Surrogate-model predictions

ML-estimated r²SCAN+rVV10 run on SrAg₅ (0001)/BiO₂ (100) interface (remark: this method failed a lab check: work of separation) finished: work of interfacial separation = 2.59 J m⁻²
ML-estimated r²SCAN+rVV10 run on BiTi₈O₇ (010)/BaNbO₃ (100) interface finished: work of interfacial separation = 1.41 J m⁻²